Learned estimates of DFT results for known or invented materials.

crystal  symmetry  system  method  remark  result
AlIn3Te6  Pnma  missing Te atom, in the growth that favours it most  ML-r²SCAN+rVV10 with HSE06 band edges  further charges may be stable  formation energy with the Fermi level at midgap 1.13 eV
GeP (germanium phosphide)  C2/m  Sc interstitial defect  an ML model of the study of a defect (r²SCAN+rVV10, against HSE06's band edges)  further charges may be stable  ΔEf of the defect at midgap under optimal growth conditions for its formation 2.81 eV
MgZnSe2  Cm  Br on Se's site, in the growth that favours it most  ML-r²SCAN+rVV10 with HSE06 band edges  further charges may be stable  formation energy with the Fermi level at midgap 0.14 eV
Cs3Y(PO4)2  P21  substitutional Zr impurity at the Y site, in the growth that favours it most  ML-r²SCAN with HSE06 band edges  further charges may be stable  formation energy with the Fermi level at midgap -0.63 eV